Estimated by a model fitted to DFT

{"compound": "h-boron nitride", "system": "(V_N–Mg_B) defect complex", "method": "ML-predicted HSE06", "remark": "shallow levels aren't counted", "transition level ε(-1/0) measured from the VBM [eV]": 4.35}
{"compound": "4H-carborundum", "space_group": "P63mc, hexagonal", "system": "(Ga_Si–Bi_C) defect complex", "method": "ML-HSE06", "remark": "shallow levels aren't counted", "transition level ε(-2/0) measured from the VBM [eV]": 3.1}
{"compound": "monoclinic hafnium dioxide", "system": "(Cu_i–V_O) defect complex", "method": "ML-HSE06", "remark": "shallow levels aren't counted", "transition level ε(+3/+4) measured down from the CBM [eV]": 4.16}
{"compound": "rutile TiO2", "space_group": "P42/mnm", "system": "Ca on Ti's site next to Sb on Ti's site", "method": "surrogate HSE06", "binding energy E_b ((Ca_Ti-Sb_Ti)• from Ca_Ti× + Sb_Ti•, positive means attraction) [eV]": 0.12}
{"compound": "wurtzite GaN", "space_group": "P63mc", "system": "Ag on Ga's site next to Y on Ga's site", "method": "estimated HSE06", "remark": "shallow levels aren't counted", "transition level ε(-1/0) measured from the VBM [eV]": 0.92}
{"compound": "cuprite dicopper oxide", "system": "palladium diffusing interstitially, charge state +3", "method": "ML-r2SCAN", "migration barrier [eV]": 0.82}
{"compound": "rutile stannic oxide", "system": "(Te_O–Li_Sn) defect complex", "method": "surrogate HSE06", "binding energy E_b (Fermi energy at mid-gap, positive means attraction) [eV]": 4.68}
{"compound": "monoclinic zirconium oxide", "space_group": "P21/c, monoclinic", "system": "(W_Zr–Sn_Zr) defect complex", "method": "estimated HSE06", "binding energy E_b ((Sn_Zr-W_Zr)× from Sn_Zr× + W_Zr×, positive means attraction) [eV]": 0.09}
{"compound": "hexagonal lanthanum(III) oxide", "space_group": "P-3m1, trigonal", "system": "(Re_La–Hf_La) defect complex", "method": "estimated HSE06", "binding energy E_b ((Hf_La-Re_La)′ from Hf_La• + Re_La′′, positive means attraction) [eV]": 0.64}
{"compound": "cubic C (carbon)", "space_group": "Fd-3m, cubic", "system": "(O_i–Cl_i) defect complex", "method": "ML-predicted HSE06", "binding energy E_b ((Cl_i-O_i)× from Cl_i× + O_i×, positive means attraction) [eV]": 2.21}
{"compound": "diamond-cubic germanium", "system": "(Be_i–N_Ge) defect complex", "method": "ML-predicted HSE06", "remark": "shallow levels aren't counted", "transition level ε(-1/+1) measured from the VBM [eV]": 0.58}
{"compound": "monoclinic HfZrO4 (hafnium zirconate)", "space_group": "Pc, monoclinic", "system": "(W_Zr–Al_Hf) defect complex, chemically ordered alloy", "method": "ML-estimated HSE06", "binding energy E_b ((Al_Hf-W_Zr)′′ from Al_Hf′ + W_Zr′, positive means attraction) [eV]": -0.04}
{"compound": "β-gallia", "system": "(Ga_i–Cr_i) defect complex", "method": "ML-predicted HSE06", "binding energy E_b (neutral defects, positive means attraction) [eV]": 0.84}
{"compound": "θ-aluminium oxide", "system": "(K_i–Cl_i) defect complex", "method": "ML-predicted HSE06", "remark": "shallow levels aren't counted", "transition level ε(+1/+2) measured from the VBM [eV]": 1.87}
{"compound": "wurtzite beryllia", "system": "(F_O–Cl_O) defect complex", "method": "surrogate HSE06", "binding energy E_b (neutral defects, positive means attraction) [eV]": 3.08}
{"compound": "zincblende zinc(II) sulfide", "system": "aluminum diffusing interstitially, charge state +1", "method": "ML-estimated HSE06", "migration barrier [eV]": 1.03}
{"compound": "rhombohedral lanthanum aluminum oxide", "system": "(O_Al–Cl_O) defect complex", "method": "ML-estimated HSE06", "binding energy E_b (Fermi energy at the conduction band edge, positive means attraction) [eV]": 2.07}
{"compound": "rutile germanium oxide", "system": "cobalt diffusing interstitially, charge state +1", "method": "ML-r2SCAN", "migration barrier [eV]": 0.49}
{"compound": "zincblende SiGe", "system": "(Cu_i–Sb_Si) defect complex, chemically ordered alloy", "method": "ML-predicted HSE06", "binding energy E_b ((Sb_Si-Cu_i)× from Sb_Si• + Cu_i′, positive means attraction) [eV]": 0.53}
{"compound": "diamond cubic Si", "space_group": "Fd-3m", "system": "Al on Si's site next to Bi on Si's site", "method": "ML-HSE06", "binding energy E_b (Fermi energy at mid-gap, positive means attraction) [eV]": 0.67}
{"compound": "cubic Sc2O3", "space_group": "Ia-3", "system": "interstitial Cr next to interstitial Mn", "method": "ML-estimated HSE06", "binding energy E_b ((Cr_i-Mn_i)•••••• from Cr_i••• + Mn_i•••, positive means attraction) [eV]": -1.72}
{"compound": "zincblende boron monoarsenide", "system": "zirconium diffusing interstitially, charge state +2", "method": "estimated r2SCAN", "migration barrier [eV]": 2.44}
{"compound": "sinoite (disilicon dinitride oxide)", "system": "(K_i–S_N) defect complex", "method": "ML-predicted HSE06", "binding energy E_b (neutral defects, positive means attraction) [eV]": 2.83}
{"compound": "wurtzite zinc(II) oxide", "system": "(Ti_Zn–Si_O) defect complex", "method": "estimated HSE06", "binding energy E_b ((Si_O-Ti_Zn)•• from Si_O× + Ti_Zn••, positive means attraction) [eV]": 0.39}